Estimates, from a fitted model

Columns: ML-estimated compression modulus [GPa]; ML-estimated enthalpy of formation [eV per atom]; ML-estimated Debye temperature [kelvins]; ML-estimated melting temperature [kelvins]; ML-estimated atomic volume Ω [Å³]
europium(II) molybdate (EuMoO₄) = 89 -2.76 349 1666 13.87
LuScO3 = 178 -3.91 492 2445 12.04
Cu1.08Mn0.93As0.9306P0.0594 = 80 -0.20 268 1212 14.98
LiTe₂O₆ = 92 -1.30 418 1182 11.83
Tm0.05Dy0.95 = 41.6 -0.06 181 1600 31.3
La₀.₂Nd₁.₈Mg₀.₀₈Zn₀.₇₄Fe₀.₁₈O₄ (Fd3̄m) = 143 -3.17 387 1949 14.27
Ce₄Ti₈N (R3̄m) = 78 -0.33 259 1420 20.9
NiSiO3 = 141 -2.38 663 1771 10.12
Ca₂CuTeO₆ = 128 -2.16 458 1726 11.79
K3LiSe2 = 21.6 -1.37 229 1077 29.6
Mn₂AlC = 137 -0.20 589 1621 11.31
Ni₂Mo₀.₇₅O₂.₂₅N = 150 -1.04 424 1619 11.02
Mg(OsP₃)₄ = 183 -0.54 508 1756 15.34
Co₁₄Mo₁₅ = 250 -0.03 427 1719 13.04
Dy₂Si₄CN₆ = 163 -1.40 637 2148 11.68
MnN₂ = 104 0.06 490 1170 10.95
BaFeSi = 31.8 -0.36 210 1245 25.4
BaFe₂Al₈.₄₆Co₀.₅₄ = 82 -0.32 433 1334 17.47
Ta₅Cu₀.₀₄Ni₃.₉₆P₄ = 234 -0.78 396 2020 13.33
ZrTi₃O₈ = 177 -3.39 615 2053 10.72
sodium hexafluorostannate (Na₂SnF₆) = 31.3 -2.92 306 980 14.23
bismuth selenochloride (BiSeCl) = 30.0 -0.67 149 804 27.4
Y₂SrFe₂O₇ = 159 -2.92 485 1973 12.33
Sr₂CdOsO₆ = 147 -2.11 336 1724 13.41
Sr₁.₇₅Ca₀.₂₅FeO₃ = 104 -2.59 415 1858 14.67
YbNb₂O₅ = 159 -3.03 440 1980 12.49
Ce₂Zr = 34.2 -0.08 163 1056 29.7
Ti3Cu15As3O17 = 99 -1.29 329 1262 12.08
K₂.₁Rb₀.₉TlF₆ = 30.2 -2.60 219 1072 18.90
Ba₂NdTaO₆ = 139 -3.42 355 2655 15.78
Hg₃Al = 49.9 -0.05 99.3 478 21.6